Estimates, from a fitted model

Columns: ML-estimated static dielectric constant; ML-estimated highest optical phonon frequency [cm^-1]
YTiAsO6 = 17.2 853
calcium zinc oxide (Ca$_3$ZnO$_4$) = 12.9 493
B3La5S12 = 15.1 784
TmAs$_5$Se$_{14}$ = 13.6 296
Fe$_2$Mo$_2$Cl$_4$O$_5$ = 7.1 855
barium thulium niobium oxide (Ba$_2$TmNbO$_6$) = 36.9 802
Sr2LaNbO6 = 32.7 745
holmium yttrium aluminum oxide (Ho$_3$Y$_{0.04}$Al$_{4.96}$O$_{12}$) = 10.9 874